Estimates from a network trained on simulations for possibly hypothetical materials (not calculations)

At the ML model of the study of a defect (r2SCAN, against HSE06's band edges) level, N_{i} in In4Sc2O9 [P-3c1, No. 165] (remark: further charges may be stable) shows a defect formation enthalpy at mid-gap EF under the growth conditions most favourable to the defect of 5.61 eV.

According to ML-HSE06, Cl_{O} in Cu2BaO2 [I41/amd, No. 141] (remark: further charges may be stable) has a charge-state transition level (+1/0) referenced to the VBM of 1.99 eV.

At the ML-r2SCAN+rVV10 level, MoSe2 monolayer on a Ti2CCl2 electrode shows an energy per unit area to separate the interface into unrelaxed slabs of 0.29 J/m^2.

According to ML-r²SCAN, Ca2SiGe2O8 [P-1, No. 2] has a total (electronic + ionic) dielectric constant of 9.4.